Estimated by a model fitted to DFT

Formula  Method  Remark  Work of separation W_sep [J/m²]
hexagonal Sm(0001)/cubic SrPd₂(111) junction  ML-estimated r²SCAN+rVV10  -  2.05
trigonal Si₃N₄(101̄0)/CdSb-type ZnAs(010) junction  ML-estimated r²SCAN+rVV10  -  2.44
Cmcm SrSn(010) on Im-3m Li(110)  ML-estimated r²SCAN+rVV10  -  0.73
antifluorite Rh₂P(100)/zinc-blende AlSb(110) junction  ML-estimated r²SCAN+rVV10  this method failed a lab check: work of separation  3.29
hexagonal Zr(101̄0)/hexagonal Ni₃N(0001) junction  ML-estimated r²SCAN+rVV10  -  5.67
Fd-3m CoCr2O4(100) on Pm-3m BaSnO3(100)  ML-estimated r²SCAN+rVV10  -  2.01
antifluorite Ir₂P(100)/hexagonal BaAgP(101̄0) junction  ML-estimated r²SCAN+rVV10  this method failed a lab check: work of separation  2.58
P4/nmm TaMoN(001) on Pm-3m TiRe(100)  ML-estimated r²SCAN+rVV10  -  5.6